Machine-learning estimates, not calculations

monoclinic ZrO2 [P21/c], Si on O's site next to interstitial Cu
functional: ML-estimated DFT-HSE06
binding energy (positive if they attract) (Si_O(+4) + Cu_i(+1) → Si_O–Cu_i(+5)): 0.23 eV